Rough figures, taken from calculations and perturbed at random

m-zirconia, O vacancy neighboring Nb incorporated on the Zr sublattice (V(O)–Nb(Zr)); approximate hybrid DFT (HSE06); binding energy (Nb(Zr) (q = -1) + V(O) (q = -1) + e⁻ → (Nb(Zr)–V(O)) (q = -3), > 0 is attractive) 0.63 eV
cubic boron nitride, Si incorporated on the B sublattice neighboring C incorporated on the N sublattice (Si(B)–C(N)); approximate hybrid DFT (HSE06); binding energy (C(N) (q = -1) + Si(B) (q = +1) → (C(N)–Si(B)) (q = 0), > 0 is attractive) 0.79 eV
wurtzite gallium nitride (P63mc), native N interstitial neighboring Al incorporated on the Ga sublattice (N(i)–Al(Ga)); approximate hybrid DFT (HSE06); binding energy (Al(Ga) (q = 0) + N(i) (q = +2) → (Al(Ga)–N(i)) (q = +2), > 0 is attractive) 0.79 eV
rutile SnO2 (P42/mnm), F on O's site next to Zn on Sn's site; approximate hybrid DFT (HSE06); binding energy (F(O) (q = +1) + Zn(Sn) (q = -1) → (F(O)–Zn(Sn)) (q = 0), > 0 is attractive) 1.54 eV
alpha-quartz silica, C incorporated on the Si sublattice neighboring C incorporated on the Si sublattice (C(Si)–C(Si)); approximate hybrid DFT (HSE06) (remark: C_Si–C_Si(0) may not be converged); binding energy (neutral pair from neutral constituents, > 0 is attractive) -0.71 eV
rutile GeO2 (P42/mnm), Si on Ge's site next to interstitial H; approximate hybrid DFT (HSE06); binding energy (Si(Ge) (q = 0) + H(i) (q = +1) → (Si(Ge)–H(i)) (q = +1), > 0 is attractive) 0.52 eV
zinc-blende gallium phosphide, Si incorporated on the Ga sublattice neighboring Si incorporated on the Ga sublattice (Si(Ga)–Si(Ga)); approximate hybrid DFT (HSE06); binding energy (Si(Ga) (q = +1) + Si(Ga) (q = +1) + e⁻ → (Si(Ga)–Si(Ga)) (q = +1), > 0 is attractive) 0.18 eV
4H-silicon carbide, Ge incorporated on the Si sublattice neighboring B incorporated on the Si sublattice (Ge(Si)–B(Si)); approximate hybrid DFT (HSE06); binding energy (EF at midgap, > 0 is attractive) 0.46 eV
zinc-blende Si0.5Ge0.5, Ge vacancy neighboring B incorporated on the Ge sublattice (V(Ge)–B(Ge)), ordered alloy phase; approximate hybrid DFT (HSE06) (remark: B_Ge–v_Ge(0) can rearrange into a lower defect; v_Ge(0) can rearrange into a lower defect); binding energy (B(Ge) (q = -1) + V(Ge) (q = 0) + h⁺ → (B(Ge)–V(Ge)) (q = 0), > 0 is attractive) 0.12 eV
hafnon (hafnium silicate), Si vacancy neighboring F incorporated on the O sublattice (V(Si)–F(O)); approximate hybrid DFT (HSE06) (remark: F_O–v_Si(+1) can rearrange into a lower defect; the host may rearrange around F_O–v_Si(+1); F_O–v_Si can rearrange into a lower defect; v_Si(0) can rearrange into a lower defect; v_Si can rearrange into a lower defect); binding energy (F(O) (q = +1) + V(Si) (q = 0) → (F(O)–V(Si)) (q = +1), > 0 is attractive) 2.25 eV
zinc-blende gallium arsenide, O incorporated on the As sublattice neighboring B incorporated on the Ga sublattice (O(As)–B(Ga)); approximate hybrid DFT (HSE06) (remark: the host may rearrange around O_As(-1)); binding energy (B(Ga) (q = 0) + O(As) (q = -1) → (B(Ga)–O(As)) (q = -1), > 0 is attractive) 1.22 eV
cubic boron arsenide, B vacancy neighboring Si incorporated on the B sublattice (V(B)–Si(B)); approximate hybrid DFT (HSE06); binding energy (Si(B) (q = +1) + V(B) (q = -1) → (Si(B)–V(B)) (q = 0), > 0 is attractive) 1.08 eV
rutile (titanium dioxide), F incorporated on the O sublattice neighboring Al incorporated on the Ti sublattice (F(O)–Al(Ti)); approximate hybrid DFT (HSE06) (remark: sensitive to the host's soft mode); binding energy (Al(Ti) (q = 0) + F(O) (q = +1) → (Al(Ti)–F(O)) (q = +1), > 0 is attractive) -0.07 eV
bixbyite In2O3 (Ia-3), F on O's site next to interstitial F; approximate hybrid DFT (HSE06) (remark: F_i(+1) can rearrange into a lower defect; F_i can rearrange into a lower defect); binding energy (Fermi level at the host's own trapped hole's level, > 0 is attractive) -0.07 eV
wurtzite BeO (P63mc), vacancy of O next to a vacancy of O; approximate hybrid DFT (HSE06); binding energy (V(O) (q = -1) + V(O) (q = 0) → (V(O)–V(O)) (q = -1), > 0 is attractive) 1.23 eV
sinoite (disilicon dinitride oxide), H at an interstitial site neighboring B incorporated on the Si sublattice (H(i)–B(Si)); approximate hybrid DFT (HSE06); binding energy (B(Si) (q = 0) + H(i) (q = +1) → (B(Si)–H(i)) (q = +1), > 0 is attractive) 0.78 eV